| compound | space group | case | method | energy to exchange two nearby atoms [eV] |
|---|---|---|---|---|
| orthorhombic Ca3Y2Sb4 | C222_1 | Ca–Y antisite pair, charge: 0 | ML-r²SCAN | 0.42 |
| orthorhombic Al10Si2Ni2BRh5 | Pbam | Rh–B antisite pair, charge: 0 | ML-r²SCAN | 0.48 |
| cubic Mg2Ge | Fm-3m | Mg–Ge antisite pair, charge: 0 | ML-r²SCAN | 4.61 |
| orthorhombic Ba3Lu2O6 | Cmce | Lu–Ba antisite pair, charge: 0 | ML-r²SCAN | 1.95 |
| orthorhombic HfCoNiPt | Pmmm | Ni–Pt antisite pair, charge: 0 | ML-r²SCAN | 0.18 |
| ZnGa2SiP4 | P3 | Zn and Ga on each other's sites, charge: 0 | ML-r²SCAN | 0.25 |
| rhombohedral Nb2WTe4Se2 | R3m | Nb–Se antisite pair, charge: 0 | ML-r²SCAN+rVV10 | 3.54 |
| orthorhombic WIrB4 | Pmma | Ir–B antisite pair, charge: 0 | ML-r²SCAN | 3.53 |
| monoclinic CsGaSe3 | P2_1/c | Ga–Cs antisite pair, charge: 0 | ML-r²SCAN+rVV10 | 2.81 |
| Hf2FeB2 | Cmmm | B and Hf on each other's sites, charge: 0 | ML-r²SCAN | 7.86 |
| monoclinic BiSc2Al(BO3)4 | C2 | Al–Sc antisite pair, charge: 0 | ML-r²SCAN | 0.31 |
| tetragonal HoCuBi2 | P4/nmm | Cu–Bi antisite pair, charge: 0 | ML-r²SCAN | 2.45 |
| orthorhombic La8Co14BPt24 | Imma | Pt–Co antisite pair, charge: 0 | ML-r²SCAN | 0.21 |
| TmAl2Ge2 | P-3m1 | Ge and Al on each other's sites, charge: 0 | ML-r²SCAN | 1.62 |
| orthorhombic CuPdSbSe3 | P2_12_12_1 | Cu–Sb antisite pair, charge: 0 | ML-r²SCAN | 1.31 |
| Ti4S3N | R-3m | S and N on each other's sites, charge: 0 | ML-r²SCAN | 2.36 |
| orthorhombic MnAs2 | I2_12_12_1 | Mn–As antisite pair, charge: 0 | ML-r²SCAN+rVV10 | 2.25 |
| orthorhombic HfVGa | Imma | Hf–Ga antisite pair, charge: 0 | ML-r²SCAN | 1.96 |
| orthorhombic PdSi | Pnma | Pd–Si antisite pair, charge: 0 | ML-r²SCAN | 1.85 |
| triclinic Na6Zr6HCl18 | P1 | Na–Zr antisite pair, charge: 0 | ML-r²SCAN | 2.37 |
| tetragonal WAu9Tc2 | P4/mmm | Tc–W antisite pair, charge: 0 | ML-r²SCAN | -0.24 |
| orthorhombic Ca3Al2As4 | Pnnm | Ca–Al antisite pair, charge: 0 | ML-r²SCAN+rVV10 | 2.38 |
| Co2PRh | Fm-3m | Rh and P on each other's sites, charge: 0 | ML-r²SCAN | 2.09 |
| rhombohedral InTiS2 | R-3m | In–S antisite pair, charge: 0 | ML-r²SCAN | 3.42 |